CeCs₃F₆ (No. 225), at a temperature of 300 K by ML-r²SCAN+U => median vg of heat-carrying phonons 1.71 km s⁻¹
GeIn₂Te (No. 122), at a temperature of 300 K by ML-r²SCAN+rVV10 => median vg of heat-carrying phonons 1.74 km s⁻¹
Al₃Br₃GeSe₃ (No. 176), at a temperature of 300 K by ML-r²SCAN+rVV10 => median vg of heat-carrying phonons 1.52 km s⁻¹
ordered HgTe₀.₈S₀.₂ (No. 5), at a temperature of 300 K by ML-r2SCAN meta-GGA => median vg of heat-carrying phonons 1.113 km s⁻¹